Values estimated by a neural network for materials that may not exist (not calculations).

- Sn₄NiDy [Cmmm]: ML-DFT-r2SCAN atomisation energy per atom 3.98 eV atom⁻¹
- Sn₈Ni₇Ti₁₅Sb₂ [C2/m]: ML-DFT-r2SCAN atomisation energy per atom 4.62 eV atom⁻¹
- Pt₃InAl₁₀TiY₉ [C2/m]: ML-DFT-r2SCAN atomisation energy per atom 4.81 eV atom⁻¹
- AuPtCd₃Sc₇Mg [P6₃mc]: ML-DFT-r2SCAN atomisation energy per atom 3.78 eV atom⁻¹